| crystal | symmetry | case | theory | remark | result |
|---|---|---|---|---|---|
| amorphous Si85Zn8Ba7 oxide | - | - | ML-r²SCAN+rVV10 | a learned potential made the glass | mass per unit volume 2.65 g/cm³ |
| amorphous SiO2/HfO2 with a mixed-oxide dipole layer (75% Pb, 25% Th) | - | - | ML-r2SCAN | a learned potential made the glass; this method failed a lab check; the HfO2 is largely crystalline | V_th shift -0.741 V |
| NdCuMnTe3 | Cmcm | - | ML-r2SCAN | - | ion-clamped dielectric constant 10.9 |
| K2Cu(SO4)I2 | C2, no. 5 | - | ML-r2SCAN | without LO-TO splitting | top zone-centre optical mode 1225 cm^-1 |
| Si0.6Al0.27Y0.13O1.8 glass | - | - | ML-r2SCAN | a learned potential made the glass | ΔE_form -3.08 eV atom⁻¹ |
| S0.7Ga0.17Ge0.13 glass | - | - | ML-r²SCAN+D3 | a learned potential made the glass | ΔE_form -0.35 eV atom⁻¹ |
| melt-quenched amorphous Ge$_{0.64}$Ti$_{0.19}$Te$_{0.11}$Al$_{0.06}$O$_x$ | - | - | ML-r²SCAN+rVV10 | a learned potential made the glass | per-atom formation energy -2.02 eV atom⁻¹ |
| Ba2SnS4 | C2/m | (021) surface, from the bulk band edges | ML-r²SCAN+rVV10 | - | E_vac − E_VBM 4.77 eV |
| Ni3GeO4 | C2/m | - | ML-r²SCAN+U and HSE06 | - | ion-clamped dielectric constant 5.36 |
| glassy Mg0.6Co0.22Al0.18 | - | - | ML-r2SCAN | a learned potential made the glass; the modulus is about 15% above a fully relaxed glass's | modulus of elasticity in tension 63 GPa |
| Cu2CdGeTe4 (001) [I-42m]/HgF2 (110) [Fm-3m] | - | - | ML-r²SCAN+rVV10 with HSE06 band edges | - | valence band offset ΔE_v (positive if lower in HgF2) 2.33 eV |
| Ta2WSi | P4_2/nbc, no. 133 | paired W-on-Ta and Ta-on-W antisites, charge: 0 | ML-r2SCAN | - | antisite pair formation energy (nearby sites) 0.13 eV |
| C12H18N6O | C2/c, no. 15 | H vacancy (VH) | ML-r²SCAN with HSE06 band edges | further charges may be stable | (+/0) CTL above the VBM 0.86 eV |
| amorphous Ga26Se74 | - | - | an ML model of a learned potential | - | density (d) 4.42 g/cm³ |
| In0.4375Al0.0625Ga0.5As–In0.1875Al0.8125As0.25Sb0.75 heterointerface on InAs(001) | - | - | ML-HSE06 + SOC | this method failed a lab check | conduction band offset ΔE_c (positive if lower in In0.4375Al0.0625Ga0.5As) 1.19 eV |
| glassy W0.62P0.38 | - | - | ML-r2SCAN | a learned potential made the glass; the modulus is about 15% above a fully relaxed glass's | modulus of elasticity in tension 213 GPa |